LaAsTe(001) (Pnma) contacted by MoB(001) (I41/amd) | ML-r²SCAN+rVV10 with HSE06 band edges (remark: this method failed a lab check) | Schottky barrier to the conduction band: 0.05 eV
MgTiO3(01-12) (R-3) contacted by Al(111) (Fm-3m), lattice match 3 | ML-r²SCAN+rVV10 with HSE06 band edges (remark: this method failed a lab check) | Schottky barrier to the conduction band: 0.88 eV
Bi12SiO20(110) (I23) contacted by PtCoO2(01-12) (R-3m), lattice match 2 | ML-r²SCAN+rVV10 with HSE06 band edges (remark: this method failed a lab check) | Schottky barrier to the conduction band: 1.44 eV
P63mc MoN(10-10) on Pnma LaBO3(101) | ML-r²SCAN+rVV10 with HSE06 band edges (remark: this method failed a lab check) | Schottky barrier to the conduction band: 2.58 eV
InGaP2(112) (P-4m2) [zincblende (110)] contacted by Mo2GaC(0001) (P63/mmc) | ML-r²SCAN+rVV10 with HSE06 band edges (remark: this method failed a lab check) | Schottky barrier to the conduction band: 0.63 eV
R32 Ni3Se2(01-12) on R3c BaB2O4(11-20) | ML-r²SCAN+rVV10 with HSE06 band edges (remark: this method failed a lab check) | Schottky barrier to the conduction band: 3.50 eV
Sr3Ti2O7(001) (I4/mmm) contacted by Zr(0001) (P63/mmc) | ML-r²SCAN+rVV10 with HSE06 band edges (remark: this method failed a lab check) | Schottky barrier to the conduction band: -0.01 eV
SrSe(100) (Fm-3m) contacted by PrCd(100) (Pm-3m), lattice match 2 | ML-r²SCAN+rVV10 with HSE06 band edges (remark: this method failed a lab check; 4f levels left out) | Schottky barrier to the conduction band: 0.16 eV
ZnSnAs2(110) (I-42d) contacted by ThIr5(10-10) (P6/mmm) | ML-r²SCAN+rVV10 with HSE06 band edges (remark: this method failed a lab check) | Schottky barrier to the conduction band: 0.14 eV
P63/mmc Ti(10-11) on Pnnm FeAs2(010) | ML-r²SCAN+rVV10 with HSE06 band edges (remark: this method failed a lab check) | Schottky barrier to the conduction band: 0.34 eV
GaF3(0001) (R-3c) contacted by TbZn(110) (Pm-3m) | ML-r²SCAN+rVV10 with HSE06 band edges (remark: this method failed a lab check; 4f levels left out) | Schottky barrier to the conduction band: 0.73 eV
TeO3(01-12) (R-3c) contacted by Sn(101) (I41/amd) | ML-r²SCAN+rVV10 with HSE06 band edges (remark: this method failed a lab check) | Schottky barrier to the conduction band: -0.11 eV
BeAl2O4(010) (Pnma) contacted by YZn(100) (Pm-3m) | ML-r²SCAN+rVV10 with HSE06 band edges (remark: this method failed a lab check) | Schottky barrier to the conduction band: 2.93 eV
GeSe(100) (Pnma) contacted by Ag3Sn(100) (Pmmn) | ML-r²SCAN+rVV10 with HSE06 band edges (remark: this method failed a lab check) | Schottky barrier to the conduction band: 0.68 eV
Im-3m Fe(110) on P-3m1 Nd2O3(0001) | ML-r²SCAN+rVV10 with HSE06 band edges (remark: this method failed a lab check; 4f levels left out) | Schottky barrier to the conduction band: 1.57 eV
Zn2SnO4(100) (Imma) [spinel (110)] contacted by HoTl(110) (Pm-3m) | ML-r²SCAN+rVV10 with HSE06 band edges (remark: this method failed a lab check; 4f levels left out) | Schottky barrier to the conduction band: -0.19 eV
Si2N2O(010) (Cmc21) contacted by Cr3C2(001) (Pnma) | ML-r²SCAN+rVV10 with HSE06 band edges (remark: this method failed a lab check) | Schottky barrier to the conduction band: 3.74 eV
GeO2(101) (P42/mnm) contacted by BaNb7O9(001) (P4/mmm), lattice match 3 | ML-r²SCAN+rVV10 with HSE06 band edges (remark: this method failed a lab check) | Schottky barrier to the conduction band: 0.42 eV
Im-3m Li(110) on F-43m GaSb(100), fit 4 | ML-r²SCAN+rVV10 with HSE06 band edges (remark: this method failed a lab check) | Schottky barrier to the conduction band: 0.31 eV
K2Se(111) (Fm-3m) contacted by Ti2AlC(0001) (P63/mmc) | ML-r²SCAN+rVV10 with HSE06 band edges (remark: this method failed a lab check) | Schottky barrier to the conduction band: 0.07 eV
AlPO4(0001) (P3121) contacted by Nb3B4(001) (Immm) | ML-r²SCAN+rVV10 with HSE06 band edges (remark: this method failed a lab check) | Schottky barrier to the conduction band: 2.60 eV
Li3Sb(110) (Fm-3m) contacted by MoSi2(001) (I4/mmm) | ML-r²SCAN+rVV10 with HSE06 band edges (remark: this method failed a lab check) | Schottky barrier to the conduction band: 0.53 eV
MgCN2(11-20) (R-3m) contacted by HfN(100) (Fm-3m) | ML-r²SCAN+rVV10 with HSE06 band edges (remark: this method failed a lab check) | Schottky barrier to the conduction band: 1.06 eV
La2SiO5(100) (P21/c) contacted by Cu2GeTe3(121) (Imm2) | ML-r²SCAN+rVV10 with HSE06 band edges (remark: this method failed a lab check) | Schottky barrier to the conduction band: 3.23 eV